Estimated by a model fitted to DFT

At the ML-estimated r2SCAN+rVV10 level, the Au(111)/LaYO3(110) interface (remark: this method failed a lab check: work of separation) shows a work of separation of 0.9 J/m^2.
At the ML-estimated r2SCAN+rVV10 level, the TiSe(10-10)/V3Sn(110) interface shows a work of separation of 3.5 J/m^2.
According to ML-estimated r2SCAN+rVV10, the ScPt(111)/CrB4(100) interface has a work of separation of 3.8 J/m^2.
At the ML-estimated r2SCAN+rVV10 level, the CaGeN2(110)/TiO2(100) [P42/mnm] interface shows a work of separation of 1.2 J/m^2.
At the ML-estimated r2SCAN+rVV10 level, the Pd3B(001)/Pb2O3(100) interface (remark: this method failed a lab check: work of separation) shows a work of separation of 1.4 J/m^2.
According to ML-estimated r2SCAN+rVV10, the Al(100)/Pd(110) interface has a work of separation of 4.6 J/m^2.
At the ML-estimated r2SCAN+rVV10 level, the BaMoO3(100)/Mo2B(001) interface shows a work of separation of 4.4 J/m^2.
According to ML-estimated r2SCAN+rVV10, the Ru(10-10)/CoSi2(110) interface has a work of separation of 4.7 J/m^2.
At the ML-estimated r2SCAN+rVV10 level, the VN(100)/Rh2S3(100) interface (remark: this method failed a lab check: work of separation) shows a work of separation of 1 J/m^2.
According to ML-estimated r2SCAN+rVV10, the hexagonal La(0001)/CaCrO4(100) interface (remark: this method failed a lab check: work of separation) has a work of separation of 2.6 J/m^2.
According to ML-estimated r2SCAN+rVV10, RuAl(110) bonded to HfSi2(111) (remark: this method has passed no lab check, and failed one on pairs that react) has a work of separation of 4.1 J/m^2.
At the ML-estimated r2SCAN+rVV10 level, the LuS(100)/hexagonal La(0001) interface shows a work of separation of 1.6 J/m^2.